{"formula": "cubic LaPb3(100)/rhombohedral BaTiO3(11-20) Schottky contact", "xc": "ML-r2SCAN+rVV10 with HSE06 band edges", "remark": "this method failed a lab check", "Schottky barrier to the conduction band [eV]": 0.24}
{"formula": "monoclinic TaSb2(001)/orthorhombic Ag3AsS4(010) Schottky contact", "xc": "ML-r2SCAN+rVV10 with HSE06 band edges", "remark": "this method failed a lab check", "Schottky barrier to the conduction band [eV]": 0.74}
{"formula": "Fm-3m Co(100) on C2/c Al2Ge2O7(110)", "xc": "ML-r2SCAN+rVV10 with HSE06 band edges", "remark": "this method failed a lab check", "Schottky barrier to the conduction band [eV]": 1.49}
{"formula": "rock-salt LaBi(100)/orthorhombic In4Se3(010) Schottky contact", "xc": "ML-r2SCAN+rVV10 with HSE06 band edges", "remark": "this method failed a lab check", "Schottky barrier to the conduction band [eV]": 0.11}
{"formula": "I4/mcm CuAl2(211) on P63/mmc InGaO3(0001)", "xc": "ML-r2SCAN+rVV10 with HSE06 band edges", "remark": "this method failed a lab check", "Schottky barrier to the conduction band [eV]": -0.42}
{"formula": "fcc Co(111)/TiO2(100) [P4_2/mnm] Schottky contact, coincidence cell 2", "xc": "ML-r2SCAN+rVV10 with HSE06 band edges", "remark": "this method failed a lab check", "Schottky barrier to the conduction band [eV]": 0.56}
{"formula": "C2/m Ni3Sn4(20-1) on I4/mcm TlInTe2(211)", "xc": "ML-r2SCAN+rVV10 with HSE06 band edges", "remark": "this method failed a lab check", "Schottky barrier to the conduction band [eV]": 0.30}
{"formula": "D03 LaMg3(110)/cubic PbS(111) Schottky contact", "xc": "ML-r2SCAN+rVV10 with HSE06 band edges", "remark": "this method failed a lab check", "Schottky barrier to the conduction band [eV]": -0.31}
{"formula": "orthorhombic AuSn4(010)/PbFCl-type LaSF(101) Schottky contact, coincidence cell 3", "xc": "ML-r2SCAN+rVV10 with HSE06 band edges", "remark": "this method failed a lab check", "Schottky barrier to the conduction band [eV]": 0.06}
{"formula": "I41md TaP(101) on I-42d MgGeAs2(110)", "xc": "ML-r2SCAN+rVV10 with HSE06 band edges", "remark": "this method failed a lab check", "Schottky barrier to the conduction band [eV]": 0.69}
{"formula": "CsCl-type PrHg(100)/rhombohedral GaF3(01-12) Schottky contact", "xc": "ML-r2SCAN+rVV10 with HSE06 band edges", "remark": "this method failed a lab check; 4f levels left out", "Schottky barrier to the conduction band [eV]": 0.69}
{"formula": "TaN(10-11) [P-6m2]/cubic CaTe(100) Schottky contact", "xc": "ML-r2SCAN+rVV10 with HSE06 band edges", "remark": "this method failed a lab check", "Schottky barrier to the conduction band [eV]": 0.26}
{"formula": "fcc Au(111)/orthorhombic CaTiO3(010) Schottky contact", "xc": "ML-r2SCAN+rVV10 with HSE06 band edges", "remark": "this method failed a lab check", "Schottky barrier to the conduction band [eV]": 0.90}
{"formula": "rock-salt PaN(110)/cubic CdSe(110) Schottky contact", "xc": "ML-r2SCAN+rVV10 with HSE06 band edges", "remark": "this method failed a lab check", "Schottky barrier to the conduction band [eV]": -0.28}
{"formula": "tetragonal TiAl(001)/cubic KCl(100) Schottky contact", "xc": "ML-r2SCAN+rVV10 with HSE06 band edges", "remark": "this method failed a lab check", "Schottky barrier to the conduction band [eV]": 0.90}
{"formula": "bcc Na(100)/double perovskite Ca3WO6(010) Schottky contact", "xc": "ML-r2SCAN+rVV10 with HSE06 band edges", "remark": "this method failed a lab check", "Schottky barrier to the conduction band [eV]": 0.25}
{"formula": "antiperovskite Ti3InN(100)/monoclinic Al2O3(100) Schottky contact", "xc": "ML-r2SCAN+rVV10 with HSE06 band edges", "remark": "this method failed a lab check", "Schottky barrier to the conduction band [eV]": 1.66}
{"formula": "1T-PdTe2(0001)/α-GaGeTe(0001) Schottky contact", "xc": "ML-r2SCAN+rVV10 with HSE06 band edges", "remark": "this method failed a lab check", "Schottky barrier to the conduction band [eV]": 0.69}
{"formula": "Cmc21 MoP2(010) on Fddd Ag2SeO4(011)", "xc": "ML-r2SCAN+rVV10 with HSE06 band edges", "remark": "this method failed a lab check", "Schottky barrier to the conduction band [eV]": 0.27}
{"formula": "hexagonal ScB2(0001)/tetragonal Cu2ZnGeSe4(001) Schottky contact", "xc": "ML-r2SCAN+rVV10 with HSE06 band edges", "remark": "this method failed a lab check", "Schottky barrier to the conduction band [eV]": 0.28}
{"formula": "I41/amd WB(001) on R-3m TlBiTe2(0001)", "xc": "ML-r2SCAN+rVV10 with HSE06 band edges", "remark": "this method failed a lab check", "Schottky barrier to the conduction band [eV]": -0.44}
{"formula": "cubic ZrN(100)/fergusonite PrNbO4(22-1) Schottky contact", "xc": "ML-r2SCAN+rVV10 with HSE06 band edges", "remark": "this method failed a lab check; 4f levels left out", "Schottky barrier to the conduction band [eV]": 0.66}
{"formula": "hexagonal NbN(10-10)/rhombohedral Ag3AsSe3(11-20) Schottky contact", "xc": "ML-r2SCAN+rVV10 with HSE06 band edges", "remark": "this method failed a lab check", "Schottky barrier to the conduction band [eV]": 1.35}
{"formula": "tetragonal Y2BiO2(001)/orthorhombic SrH2(001) Schottky contact", "xc": "ML-r2SCAN+rVV10 with HSE06 band edges", "remark": "this method failed a lab check", "Schottky barrier to the conduction band [eV]": 0.83}